Tl2ReO3F3 (space group P3m1, no. 156), (01-14) facet, from the bulk band edges / ML-HSE06 / ionisation energy: 7.52 eV
Al0.6Mg0.4O1.3 in contact with InGaSb2 / ML-r²SCAN with hybrid band edges (remark: a learned potential made the glass; this method failed a lab check) / conduction-band offset (Al0.6Mg0.4O1.3 minus InGaSb2): 2.91 eV
RuAl(110) on K-ended KMgF3(001) (cubic perovskite structure) / ML-r²SCAN+rVV10 (remark: this method failed a lab check) / reversible work per unit area to separate the interface into two free surfaces: 0.31 J/m2
AgCrSnSe3 (space group Cmcm, no. 63) / ML-r2SCAN / direction-averaged phonon thermal conductivity of the isotopically pure crystal at room temperature from the Boltzmann transport equation with r2SCAN: 1.23 W m-1 K-1
La3AgPbS7 (space group P6_3, no. 173), (11-20) facet, from the bulk band edges / ML-HSE06 / ionisation energy: 4.96 eV
FeVO5 (space group C2/c, no. 15), interchange of one Fe atom and one V atom, charge: 0 / ML-r2SCAN / energy required to interchange two atoms on nearby lattice sites: 1.39 eV
copper cadmium germanium sulfide (space group Pmn2_1, no. 31), Cu diffusion via vacancies, ion charge: 1, path: the easiest / ML-HSE06 on a learned potential's paths / activation energy for migration: 1.01 eV
Ca2Al2Se2S3 (space group Pbca, no. 61), (001) facet / ML-r2SCAN / ionisation energy: 5.86 eV
Pnma YF3(010) on F-43m InP(110) / ML-r²SCAN+rVV10 with HSE06 band edges / valence-band offset (YF3 minus InP): -5.54 eV
manganese (space group I-43m, no. 217), isolated Ag solute atom / ML-r2SCAN / heat of solution ΔH_sol from the pure element: 0.33 eV
Ga6As4S11 (space group P4_2/n, no. 86) / ML-HSE06 / predicted band gap Eg: 2.63 eV
amorphous Si73Nb17N10 at 2.298 g/cm³ / ML-r2SCAN (remark: a learned potential made the glass) / static relative permittivity εr: 18.3
Mg5Ag2Sb4 (space group P-42m, no. 111), (110) facet, from the bulk band edges / ML-r2SCAN / ionisation energy: 4.42 eV
non-crystalline Al0.87Ca0.13O1.435 / ML-r2SCAN (remark: a learned potential made the glass) / static relative permittivity εr: 9.0
Zn(0001) on top of MoO2(010) (tugarinovite type) / ML-r²SCAN+rVV10 (remark: this method failed a lab check) / reversible work per unit area to separate the interface into two free surfaces: 0.62 J/m2
CaPdCl4 (space group Pbcn, no. 60) / ML-r²SCAN+rVV10 / hole effective mass: 4.2 m_0
LaTiOF5 (space group Cmc2_1, no. 36) / ML-r²SCAN, quasi-harmonic to first order / average linear CTE at room temperature (r2SCAN): 14.8 ×10⁻⁶ K⁻¹
Ag4Se2F (space group Cmcm, no. 63) / ML-HSE06 / predicted band gap Eg: 0.00 eV
Zn0.1875Cd0.8125Se/In0.75Ga0.25P0.375Sb0.625 on GaSb(001) / ML-HSE06 with spin–orbit coupling (remark: this method failed a lab check) / valence-band offset (Zn0.1875Cd0.8125Se minus In0.75Ga0.25P0.375Sb0.625): -1.18 eV
Ge2ON2 (space group Cmc2_1, no. 36), Cl at the O position (ClO) / ML-HSE06 (remark: further charges may be stable) / acceptor ionization energy (0/1−): 3.37 eV
Ba7Bi4O (space group C2/m, no. 12), interstitial Te atom (Te_i) / an ML model of the study of a defect (r²SCAN+rVV10, against HSE06's band edges) (remark: further charges may be stable) / defect formation energy at mid-gap under the most favorable growth conditions: 1.45 eV
film of MnAs on SiGe(110) / ML-r²SCAN with HSE06 band edges (remark: this method failed a lab check) / electron Schottky barrier: 0.64 eV
Zr7Sb (space group P-6m2, no. 187) / ML-r2SCAN / predicted band gap Eg: 0.00 eV
Ni3AuAs8 (space group R-3, no. 148) / ML-r2SCAN / formation enthalpy: -0.21 eV atom⁻¹
NpFe3Te3O13 (space group P21/m) / ML-r2SCAN / electron effective mass m*: 18.7 m_0
Ti3SiO6 (space group P1, no. 1) / ML-r²SCAN+U / predicted band gap Eg: 0.88 eV
NbTaB3 (space group I-4, no. 82), (101) facet / ML-PBEsol / work function: 4.17 eV
Be8GaB6IrO21 (space group P2, no. 3) / ML-r2SCAN / predicted band gap Eg: 0.85 eV
Ca3Cu2O4I2 (space group C2, no. 5) / ML-r²SCAN+U+rVV10 / predicted band gap Eg: 1.18 eV
non-crystalline In0.96Si0.04O1.52 / ML-r2SCAN (remark: a learned potential made the glass) / static relative permittivity εr: 15.7
CsBCdTe3 (space group Cmcm, no. 63) / ML-r²SCAN+rVV10 / shear modulus: 7.4 GPa
monolayer InSe on W(111) / ML-r²SCAN+rVV10 / ideal work of separation (unrelaxed): 4.38 J/m2